Learned estimates of DFT results for possibly hypothetical materials (not calculations):

rhombohedral RbLuS2(0001) on cubic BaSnO3(110); ML-r2SCAN+rVV10 (remark: this method failed a lab check); work of separation (WoS) 0.47 J/m²
Mn2As3 in C2/m; ML-r2SCAN; predicted band gap 0.00 eV
La6Ge2SiS3 in C2/m; ML-HSE06; predicted band gap 0.00 eV
amorphous Si72N17Mg11 oxynitride with 83% N; ML-r2SCAN (remark: a learned potential made the glass); DC dielectric constant 9.7
YNi in contact with InGaAs2(001); ML-r2SCAN; interfacial energy -1.40 J/m²
hexagonal BN(0001)/trigonal CuScS2(11-20) heterostructure; ML-r2SCAN+rVV10 with HSE06 band edges; valence band step from CuScS2 to BN -1.70 eV
cubic Pd3Sn(100) on fcc Rh(111); ML-r2SCAN+rVV10 (remark: this method failed a lab check); work of separation (WoS) 4.03 J/m²
a-InSbTe (atomic ratio In:Sb:Te = 50:34:16); ML-r2SCAN (remark: a learned potential made the glass); DC dielectric constant 31.7
1L WS2 in contact with Rh(111); ML-r2SCAN+rVV10 with HSE06 band edges (remark: this method failed a lab check); electron Schottky barrier 0.94 eV
NaLi8NSe3 in Pm-3m; ML-r2SCAN; predicted band gap 2.88 eV
Mo2SiO5 in R-3c; ML-r2SCAN; electronic part of the relative permittivity (εel) 5.55
PRhTe in P6_3/mmc; ML-r2SCAN; ħω_p 3.94 eV
cubic NaCl(110) on cubic Dy2O3(110); ML-r2SCAN+rVV10 (remark: this method failed a lab check); work of separation (WoS) 0.93 J/m²
CuPO4 in I-4; ML-r2SCAN+rVV10; predicted band gap 0.66 eV
TlGd(SO4)2 in P-3m1; ML-r2SCAN; conduction-band effective mass 7.8 m_0
rhombohedral CsICl2(11-20) with a cubic LaMg(110) overlayer; ML-r2SCAN+rVV10 with HSE06 band edges (remark: this method failed a lab check); electron Schottky barrier 0.99 eV
Li6PtCl8 in Fm-3m; ML-r2SCAN; conduction-band effective mass 1.00 m_0
perovskite PrScO3(110) on hexagonal Hf(0001); ML-r2SCAN+rVV10 (remark: this method failed a lab check); work of separation (WoS) 2.41 J/m²
BaAg3AuCd in P-6m2; ML-r2SCAN; ħω_p 5.25 eV
Ba0.5Pb0.5ZrO3/PbTiO3 on NaTaO3(001); an ML model of a dielectric-dependent hybrid + SOC (remark: this method failed a lab check); conduction band step from Ba0.5Pb0.5ZrO3 to PbTiO3 -1.09 eV
BaCoGe in P4/nmm; ML-PBEsol; bulk resistivity at room temperature 44.6 μΩ cm
K4MgP2 in R-3m; ML-r2SCAN+rVV10 (remark: without LO-TO splitting); highest Γ-point phonon frequency 426 cm^-1
Bi bilayer (group 64); ML-r2SCAN+rVV10 (remark: this method failed a lab check); reversible work of separation per unit interface area 0.374 J/m²
Mg2HfO4 in C2/m, Cl on O's site; ML-r2SCAN with HSE06 band edges (remark: further charges may be stable); ε(0/+1) − Ev 4.81 eV